LiAlO2(100) covered by Ga(010) by ML-r2SCAN+rVV10 with HSE06 band edges → electron injection barrier 2.87 eV